# Predictions of a model fitted to DFT for materials that may not exist (not first-principles results)

We ran ML-HSE06 on Np3Se4 (space group I-43d, no. 220) and found that its predicted E_gap is 0.00 eV.